Properties predicted by machine learning for possibly hypothetical materials (not calculations)

## Al2AsCu2O2P (space group P3)
ML-r2SCAN meta-GGA results
plasma energy: 3.71 eV

## Ta0.54Ga0.41In0.05O2.04 glass
ML-r2SCAN+rVV10 results
remark: a learned potential made the glass
energy of formation: -2.62 eV/atom